Machine-learning estimates, not calculations

film of Fd-3m YNi2(100) on P-1 CaGe2O5(10-1) by ML-r2SCAN+rVV10 (remark: this method failed a lab check: work of separation) => interfacial work of separation 2.9 J/m^2
film of Fd-3m NdPt2(110) on I4/mmm titanium trialuminide (001) by ML-r2SCAN+rVV10 => interfacial work of separation 3.7 J/m^2